Machine-learning estimates, not calculations

Within ML-hybrid DFT (HSE06), a Sc_{Hf}-Si_{Hf} pair in polar orthorhombic hafnium oxide in No. 29 is found to have an E_bind (Sc_{Hf}^{0} + Si_{Hf}^{+} → (Sc_{Hf}-Si_{Hf})^{+}, positive = bound) of 0.37 eV.

Ag on C's site next to Bi on C's site in 3C-SiC in F-43m was studied in ML-hybrid DFT (HSE06), where its E_bind (Ag_{C}^{0} + Bi_{C}^{+} → (Ag_{C}-Bi_{C})^{+}, positive = bound) equals 0.74 eV.